Approximate values from a learned model for known or invented materials (not simulated directly):

At the ML-r2SCAN meta-GGA level, gamma-Ca2GeO4 shows a direction-averaged coefficient of linear thermal expansion (CLTE) at 300 K of 9 ppm/°C.